amorphous SnO2-CaO-Al2O3 (21.4 mol% CaO and 7 mol% Al2O3, balance SnO2) was studied in ML-r²SCAN (remark: a learned potential made the glass), where its static relative permittivity equals 13.6. A (001) slab of monoclinic MnPdNa4O6 (space group C2) was studied in ML-r2SCAN+rVV10, where its E_vac − E_VBM equals 2.27 eV.